Predictions of a model fitted to DFT for materials that may not exist (not calculations).

We ran ML-r²SCAN+rVV10 with HSE06 band edges on P3221 SiO2(01-11) on I-42m Zr3GeO8(001) and found that its valence band offset ΔEv (positive if lower in Zr3GeO8) is -0.37 eV. When Fm-3m RbF(100) on F-43m CdTe(100), fit 2 is calculated with ML-r²SCAN+rVV10 with HSE06 band edges, the valence band offset ΔEv (positive if lower in CdTe) is -4.00 eV. We ran ML-r²SCAN+rVV10 with HSE06 band edges on trigonal HfS2(0001) with a hexagonal AgCoO2(0001) overlayer and found that its valence band offset ΔEv (positive if lower in HfS2) is 0.27 eV. We ran ML-r²SCAN+rVV10 with HSE06 band edges on rhombohedral RbYS2(11-20) with a cubic InAs(110) overlayer and found that its valence band offset ΔEv (positive if lower in RbYS2) is 1.42 eV. We ran ML-r²SCAN+rVV10 with HSE06 band edges on trigonal SrMg2N2(10-11) with a trirutile MgSb2O6(001) overlayer and found that its valence band offset ΔEv (positive if lower in SrMg2N2) is -1.94 eV. We ran ML-r²SCAN+rVV10 with HSE06 band edges on cubic MgSe(100) with a hexagonal Nd2O3(0001) overlayer, coincidence cell 2 (remark: 4f levels left out) and found that its valence band offset ΔEv (positive if lower in MgSe) is -1.77 eV. We ran ML-r²SCAN+rVV10 with HSE06 band edges on tetragonal Zr3GeO8(001) with a hexagonal Na3Sb(0001) overlayer and found that its valence band offset ΔEv (positive if lower in Zr3GeO8) is 4.42 eV. We ran ML-r²SCAN+rVV10 with HSE06 band edges on cubic SrO(100) with a perovskite YScO3(100) overlayer and found that its valence band offset ΔEv (positive if lower in SrO) is -0.69 eV. When cubic AlP(100) with a rhombohedral SrZrN2(10-14) overlayer is calculated with ML-r²SCAN+rVV10 with HSE06 band edges, the valence band offset ΔEv (positive if lower in AlP) is -0.34 eV. When cubic GaSb(110) with a tetragonal Ba2SnO4(001) overlayer, coincidence cell 3 is calculated with ML-r²SCAN+rVV10 with HSE06 band edges, the valence band offset ΔEv (positive if lower in GaSb) is -2.47 eV. When hexagonal ZnO(0001)A with a cubic Rb2PtCl6(111) overlayer, coincidence cell 2 is calculated with ML-r²SCAN+rVV10 with HSE06 band edges, the valence band offset ΔEv (positive if lower in ZnO) is -1.12 eV. When I41/amd YVO4(100) on F-43m BAs(111)B is calculated with ML-r²SCAN+rVV10 with HSE06 band edges, the valence band offset ΔEv (positive if lower in BAs) is -3.99 eV. We ran ML-r²SCAN+rVV10 with HSE06 band edges on rhombohedral RbLaO2(10-11) with a rhombohedral LiTaO3(11-20) overlayer and found that its valence band offset ΔEv (positive if lower in RbLaO2) is -1.72 eV. When cubic SrSe(100) with a cubic K2PdCl6(111) overlayer is calculated with ML-r²SCAN+rVV10 with HSE06 band edges, the valence band offset ΔEv (positive if lower in SrSe) is -1.66 eV. When rhombohedral ZnSnF6(01-12) with an orthorhombic SrSi6N8(100) overlayer is calculated with ML-r²SCAN+rVV10 with HSE06 band edges, the valence band offset ΔEv (positive if lower in ZnSnF6) is 3.58 eV. When P4/nmm Bi2OS2(001) on P21/c Ba2TiO4(001) is calculated with ML-r²SCAN+rVV10 with HSE06 band edges, the valence band offset ΔEv (positive if lower in Ba2TiO4) is 0.92 eV.